Every entry in this file is a machine-learned estimate of what the listed functional would return, not a calculated or measured result. Some random noise has been added.

Our surrogate HSE estimate of the association energy for neutral defects (energy cost of separating the pair) for a vacancy of N next to interstitial Ta in h-BN (P63/mmc) is about 3.5 eV.
Within surrogate HSE, the binding energy (positive if they attract) (between neutral defects) for a pair made of a Ba atom occupying a Mg lattice site and a Zn interstitial in MgO comes to 1.5 eV.
We report the surrogate HSE pair binding strength (energy by which the neutral pair lies below its separate neutral constituents) for monolayer WS$_{2}$ with Be occupying one W site sitting right next to Br occupying one S site as 3.2 eV.
If you need the binding energy for neutral defects (isolated defects minus complex) for the W_Si-Pd_N complex in sinoite (N2OSi2), surrogate HSE gives 1.28 eV.
Q: What is the surrogate HSE complex binding energy (neutral defects, isolated defects minus complex) for P on O's site next to interstitial B in Si2N2O (Cmc21)? A: about 4.8 eV.
